ML estimates (not first-principles results)

ML-HSE06 run on Sr4Ca4AlBiP4O22 (P21), C on O's site (remark: further charges may be stable) finished: E(1+/0) - E_VBM = 2.42 eV